At the ML-r²SCAN+rVV10 with HSE06 band edges level, the NiAs(101̄0)/HfS₂(0001) contact (remark: this method failed a lab check) shows an n-SBH of 0.3 eV.